Surrogate-model predictions

| formula | theory | remark | work of separation [J m⁻²] |
|---|---|---|---|
| Tl(0001) on LiGaO2(100) (β-NaFeO2 structure) | estimated r2SCAN+rVV10 | this method failed a lab check: a work of adhesion's change between two substrates | 0.95 |
| hexagonal cadmium sulfide (10-10) deposited on lead sulfide (100) | estimated r2SCAN+rVV10 | - | 0.46 |